Estimated by a model fitted to DFT

Crystal	Method	Remark	Work of separation [J/m²]
tetragonal InGaSb2 (100) [zincblende (110)]/rhombohedral KLaO2 (0001) interface	ML-predicted r2SCAN+rVV10	-	0.31
orthorhombic ScGe (010)/marcasite-type CuSe2 (010) interface	ML-predicted r2SCAN+rVV10	-	1.78
L12 CuAu3 (100)/orthorhombic Ca2SnO4 (010) interface	ML-predicted r2SCAN+rVV10	this method failed a lab check: work of separation	1.53
Tl(0001) on NiGe(011) (MnP structure)	ML-predicted r2SCAN+rVV10	this method has passed no lab check, and failed one on pairs that react	1.36
Im-3m W(110) on P-3m1 ZrTe2(0001)	ML-predicted r2SCAN+rVV10	-	1.42
rock-salt PaN (100)/rhombohedral PtTe (0001) interface	ML-predicted r2SCAN+rVV10	-	1.85
hexagonal V2AlC (10-10)/cubic AuZn (100) interface	ML-predicted r2SCAN+rVV10	-	2.3
rhombohedral B6P (10-11)/cubic CsH (100) interface	ML-predicted r2SCAN+rVV10	-	0.41
I4/mcm CoSn2(100) on P2/c MgWO4(010)	ML-predicted r2SCAN+rVV10	this method failed a lab check: work of separation	0.34
cubic AlP (110)/cubic RbF (100) interface	ML-predicted r2SCAN+rVV10	-	0.27
cubic Ir (111)/cubic SiC2N4 (100) interface	ML-predicted r2SCAN+rVV10	this method failed a lab check: work of separation	1.11
bcc Li (110)/cubic Cu3Au (100) interface	ML-predicted r2SCAN+rVV10	-	2.32
orthorhombic Ag3Sn (100)/CrB-type NiB (111) interface	ML-predicted r2SCAN+rVV10	-	1.92
CsCl-type LiTl (110)/bcc V (110) interface	ML-predicted r2SCAN+rVV10	-	2.49
hexagonal Pm (0001)/cubic Mo3Ga (111) interface	ML-predicted r2SCAN+rVV10	-	3.47
tetragonal SrCu2O2 (100)/tetragonal Bi2O2Se (112) interface	ML-predicted r2SCAN+rVV10	-	0.96
Fm-3m Ag(100) on Pm-3m Ni3Si(100)	ML-predicted r2SCAN+rVV10	-	2.99
rhombohedral CuAlO2 (01-12)/tetragonal AgAlS2 (101) interface	ML-predicted r2SCAN+rVV10	-	1.21
Fd-3m LaPt2(110) on Pnma CaTiO3(001)	ML-predicted r2SCAN+rVV10	this method failed a lab check: work of separation	1.66
tetragonal Ta2Ni (211)/hexagonal La (0001) interface	ML-predicted r2SCAN+rVV10	-	3.08
F-43m CdTe(100) on Pm-3m BaSnO3(100)	ML-predicted r2SCAN+rVV10	-	0.88
P4/mmm MnPt(101) on Cmce KO(111)	ML-predicted r2SCAN+rVV10	this method failed a lab check: work of separation	0.54
hexagonal Hf (0001)/cubic LuMg (100) interface	ML-predicted r2SCAN+rVV10	-	2.91
hexagonal MoN (10-10)/PbFCl-type LaSF (001) interface	ML-predicted r2SCAN+rVV10	this method failed a lab check: work of separation	1.09
Pm-3m LaAlO3(100) on Fm-3m LiCl(100)	ML-predicted r2SCAN+rVV10	-	0.88
bcc W (111)/cubic K2O (111) interface	ML-predicted r2SCAN+rVV10	this method failed a lab check: work of separation	2.23
orthorhombic Y3Ge5 (011)/tetragonal ZnGeAs2 (100) interface	ML-predicted r2SCAN+rVV10	this method failed a lab check: work of separation	1.56
fcc Pt (111)/orthorhombic Ca3VN3 (100) interface	ML-predicted r2SCAN+rVV10	this method failed a lab check: work of separation	2.11
Pmmn Cu3Al(100) on Fm-3m PbTe(111)	ML-predicted r2SCAN+rVV10	this method failed a lab check: work of separation	0.77
L12 VRh3 (100)/orthorhombic SiSe2 (010) interface	ML-predicted r2SCAN+rVV10	this method failed a lab check: work of separation	2.51
tetragonal Ni2B (101)/cubic AgBr (110) interface	ML-predicted r2SCAN+rVV10	this method failed a lab check: work of separation	1.55
P4/nmm BaHI(001) on R-3c LaAlO3(01-12)	ML-predicted r2SCAN+rVV10	-	0.26